Estimated by a model fitted to DFT

ML-r²SCAN+rVV10 run on face-centered cubic Pt(110)/orthorhombic perovskite YScO3(100) (remark: this method failed a lab check: work of separation) finished: work of separation = 1.93 J/m2
ML-r²SCAN+rVV10 run on trigonal Li2CeP2(0001)/rhombohedral Bi2Te2S(0001) finished: work of separation = 0.41 J/m2
ML-r²SCAN+rVV10 run on Cmmm Ta5B6(010) on P2/c ScTaO4(010) (remark: this method failed a lab check: work of separation) finished: work of separation = 1.16 J/m2
ML-r²SCAN+rVV10 run on monoclinic HgCdO2(11-1)/orthorhombic Ba2ZnBi2(110) finished: work of separation = 1.03 J/m2
ML-r²SCAN+rVV10 run on C-ended Ti3AlC(111) (antiperovskite structure) covered by CuZn(110) (remark: this method has passed no lab check, and failed one on pairs that react) finished: work of separation = 3.05 J/m2
ML-r²SCAN+rVV10 run on N-ended Ta2N(−12−11) (ε-Fe2N structure) covered by La(001) (remark: this method has passed no lab check, and failed one on pairs that react) finished: work of separation = 2.64 J/m2
ML-r²SCAN+rVV10 run on cubic YPt3(100)/hexagonal C(0001) finished: work of separation = 0.67 J/m2
ML-r²SCAN+rVV10 run on Fm-3m Ir2P(111) on P4/mmm TaRu(110) finished: work of separation = 4.77 J/m2
ML-r²SCAN+rVV10 run on cubic HfW2(111)/cubic RbCl(100) (remark: this method failed a lab check: work of separation) finished: work of separation = 0.68 J/m2
ML-r²SCAN+rVV10 run on Ni2Si(101) (Co2Si structure) covered by Rh(111) (remark: this method has passed no lab check, and failed one on pairs that react) finished: work of separation = 4.69 J/m2
ML-r²SCAN+rVV10 run on cubic PtAl(110)/cubic BaMoO3(110) finished: work of separation = 1.64 J/m2
ML-r²SCAN+rVV10 run on body-centered cubic Ta(100)/SiO2(100) (P41212) (remark: this method failed a lab check: work of separation) finished: work of separation = 2.84 J/m2
ML-r²SCAN+rVV10 run on monoclinic Cu6Sn5(100)/rhombohedral SrZrN2(10-14) (remark: this method failed a lab check: work of separation) finished: work of separation = 1.26 J/m2
ML-r²SCAN+rVV10 run on tetragonal NbPd3(001)/tetragonal TiAl(101) finished: work of separation = 4.31 J/m2
ML-r²SCAN+rVV10 run on LaOCl(001) (matlockite structure) covered by Au(001) (remark: this method failed a lab check: a work of adhesion's change between two substrates) finished: work of separation = 0.47 J/m2
ML-r²SCAN+rVV10 run on cubic YZn(110)/rhombohedral KLuS2(0001) (remark: this method failed a lab check: work of separation) finished: work of separation = 0.24 J/m2
ML-r²SCAN+rVV10 run on B3 AlSb(100)/cubic MgSe(100) finished: work of separation = 0.48 J/m2
ML-r²SCAN+rVV10 run on rutile-type IrO2(110)/inverse perovskite Ti3AlN(100) finished: work of separation = 4.68 J/m2
ML-r²SCAN+rVV10 run on orthorhombic Ba2In2O5(100)/tetragonal ZnSnAs2(100) finished: work of separation = 3.08 J/m2
ML-r²SCAN+rVV10 run on orthorhombic Ti6Ge5(010)/chalcopyrite MgGeP2(110) (remark: this method failed a lab check: work of separation) finished: work of separation = 1.61 J/m2
ML-r²SCAN+rVV10 run on P213 PdGa(100) on R-3m SrZrN2(10-14) (remark: this method failed a lab check: work of separation) finished: work of separation = 1.55 J/m2
ML-r²SCAN+rVV10 run on WC-type ZrTe(10-10)/monoclinic TaAs2(20-1) finished: work of separation = 0.48 J/m2
ML-r²SCAN+rVV10 run on trigonal Sb2Te(0001)/orthorhombic Ag5SbS4(010) (remark: this method failed a lab check: work of separation) finished: work of separation = 0.33 J/m2
ML-r²SCAN+rVV10 run on tetragonal CrO2(110)/zircon-type YVO4(100) (remark: this method failed a lab check: work of separation) finished: work of separation = 1.43 J/m2